| Formula | Space group | System | Theory | κL (isotopically pure) [W m-1 K-1] |
|---|---|---|---|---|
| ZnGeAsP | I212121 | temp. 300 K | ML-DFT (r2SCAN) | 24 |
| MnAgF6 | I4/mmm | temp. 300 K | ML-r2SCAN+U | 2.5 |